Output of a DFT surrogate for possibly hypothetical materials (not simulated directly):

[ML-r²SCAN] amorphous SiO2–Mo3Sc interface (remark: a learned potential made the glass): unrelaxed interfacial separation energy per unit area = 2.73 J/m2
[ML-r²SCAN] AlCr on amorphous ZrO2 with 4.5 O/nm² between them (remark: a learned potential made the glass): unrelaxed interfacial separation energy per unit area = 3.03 J/m2
[ML-r²SCAN] amorphous ZrO2–Mn3Ir interface, interfacial oxygen 4.5 nm⁻² (remark: a learned potential made the glass): unrelaxed interfacial separation energy per unit area = 2.97 J/m2
[ML-r²SCAN] largely disordered YZn on amorphous Al2O3 with 4.5 O/nm² between them (remark: a learned potential made the glass): unrelaxed interfacial separation energy per unit area = 3.43 J/m2
[ML-r²SCAN] amorphous HfSiO4–largely disordered CaSr interface (remark: a learned potential made the glass): unrelaxed interfacial separation energy per unit area = 2.96 J/m2
[ML-r²SCAN] amorphous ZrO2–crystalline RhMoN2 interface (remark: a learned potential made the glass): unrelaxed interfacial separation energy per unit area = 2.12 J/m2
[ML-r²SCAN] amorphous HfO2–Sc3Mo interface (remark: a learned potential made the glass): unrelaxed interfacial separation energy per unit area = 3.91 J/m2
[ML-r²SCAN] amorphous SiO2–crystalline SrC interface (remark: a learned potential made the glass): unrelaxed interfacial separation energy per unit area = 2.62 J/m2
[ML-r²SCAN] crystalline Pd3HfN4 on amorphous ZrO2 (remark: a learned potential made the glass): unrelaxed interfacial separation energy per unit area = 1.94 J/m2
[ML-r²SCAN] amorphous ZrO2–Os interface, interfacial oxygen 4.5 nm⁻² (remark: a learned potential made the glass): unrelaxed interfacial separation energy per unit area = 2.24 J/m2
[ML-r²SCAN] amorphous Al2O3–Zr3Ca interface (remark: a learned potential made the glass): unrelaxed interfacial separation energy per unit area = 2.79 J/m2
[ML-r²SCAN] amorphous Al2O3–crystalline Re3Hf interface (remark: a learned potential made the glass): unrelaxed interfacial separation energy per unit area = 3.37 J/m2
[ML-r²SCAN] amorphous Al2O3–crystalline NbVC2 interface (remark: a learned potential made the glass): unrelaxed interfacial separation energy per unit area = 1.02 J/m2
[ML-r²SCAN] amorphous ZrO2–AlHf interface, interfacial oxygen 2 nm⁻² (remark: a learned potential made the glass): unrelaxed interfacial separation energy per unit area = 3.58 J/m2
[ML-r²SCAN] amorphous HfO2–crystalline MoTiN2 interface, interfacial oxygen 2 nm⁻² (remark: a learned potential made the glass): unrelaxed interfacial separation energy per unit area = 3.54 J/m2
[ML-r²SCAN] amorphous Al2O3–Sb3Ta interface (remark: a learned potential made the glass): unrelaxed interfacial separation energy per unit area = 0.23 J/m2
[ML-r²SCAN] amorphous HfO2–Si3Pt interface, interfacial oxygen 2 nm⁻² (remark: a learned potential made the glass): unrelaxed interfacial separation energy per unit area = 2.89 J/m2
[ML-r²SCAN] largely disordered AuTi on amorphous Al2O3 (remark: a learned potential made the glass): unrelaxed interfacial separation energy per unit area = 2.68 J/m2
[ML-r²SCAN] amorphous SiO2–YIr interface (remark: a learned potential made the glass): unrelaxed interfacial separation energy per unit area = 1.99 J/m2
[ML-r²SCAN] amorphous HfO2–Ti3Zr interface (remark: a learned potential made the glass): unrelaxed interfacial separation energy per unit area = 4.09 J/m2
[ML-r²SCAN] crystalline Al3Cr on amorphous Al2O3 (remark: a learned potential made the glass): unrelaxed interfacial separation energy per unit area = 1.51 J/m2
[ML-r²SCAN] CoY on amorphous ZrO2 (remark: a learned potential made the glass): unrelaxed interfacial separation energy per unit area = 3.59 J/m2
[ML-r²SCAN] amorphous HfO2–Ba3Zn interface (remark: a learned potential made the glass): unrelaxed interfacial separation energy per unit area = 2.41 J/m2
[ML-r²SCAN] In3W on amorphous Al2O3 (remark: a learned potential made the glass): unrelaxed interfacial separation energy per unit area = 0.47 J/m2